Read every value below as a machine-learned estimate of what the stated method would give, not as a calculation or measurement. Some random noise has been added.

We consider a substitutional As atom at the interface between ZrPt3 (relaxed from COD 1522858) and Si(111) (remark: an idealized interface), for which the surrogate r2SCAN segregation energy is -0.9 eV.
Note on the Mo interstitial at the buried interface of Fe3Si (D03)-covered SiGe(110) (remark: an idealized interface): bulk-to-interface segregation energy with surrogate r2SCAN is -2.3 eV.
For a system consisting of the Mo3Ge/Ge(111) interface with the Cu_i defect (remark: an idealized interface), the surrogate r2SCAN dopant segregation energy (best interface site relative to the semiconductor interior, negative if the interface is preferred) is -1.6 eV.
Within surrogate r2SCAN, the best-site segregation energy for the Pd3P (relaxed from COD 1539070)/SiGe(001) heterointerface hosting the C_Si substitutional defect (remark: an idealized interface) comes to about -0.43 eV.
With the surrogate r2SCAN functional, the segregation energy per dopant atom for Sn on the Si sublattice at the interface of TaGe2 (CrSi2 type) on Si(110) (remark: an idealized interface) works out to -0.2 eV.
Question: For interstitial Pd where Y3Si5 meets Ge(001) (remark: an idealized interface), what is the segregation energy (best interface site versus semiconductor bulk, negative values favour pile-up) in surrogate r2SCAN? Answer: -3.1 eV.
Applied to the TiB2/Si(111) interface with an interstitial Ru atom (remark: an idealized interface), surrogate r2SCAN gives the interface segregation energy (referenced to the dopant inside the semiconductor, negative if the best interface site attracts it) as -2.4 eV.
The surrogate r2SCAN number for the solute segregation energy (energy with the dopant at its preferred interface site less that with it in the semiconductor) of the N-on-Si substitution placed at the Cu (fcc)-on-Si(110) interface (remark: an idealized interface) is -2.35 eV.
In this work, the segregation energy (negative when the best interface site is more stable than a site inside the semiconductor) for Na at an interstitial site at the interface of Si(111) with an overlayer of Pt (remark: an idealized interface) at the surrogate r2SCAN level is about -1.81 eV.
Applied to Bi on a host lattice site at the junction of Tm and SiGe(001) (remark: an idealized interface), surrogate r2SCAN gives the interface segregation energy (referenced to the dopant inside the semiconductor, negative if the best interface site attracts it) as -1.7 eV.
We report the surrogate r2SCAN segregation energy (final minus initial energy as the dopant leaves the semiconductor interior for the best interface site) for an extra Al atom between lattice sites at the plane of contact between Mg (hcp) and Si(111) (remark: an idealized interface) as about -1.31 eV.
For the segregation energy (minimum dopant energy over interface sites minus its energy within the semiconductor) for one C atom in an interstitial position at the interface that Si(110) forms with Pb (remark: an idealized interface), the surrogate r2SCAN value is about -1.13 eV.
Method: surrogate r2SCAN; property: best-site segregation energy (interface minus semiconductor interior); structure: the Mg-on-Si substitution placed at the YGa6-on-SiGe(001) interface (remark: an idealized interface); value: about -1.6 eV.
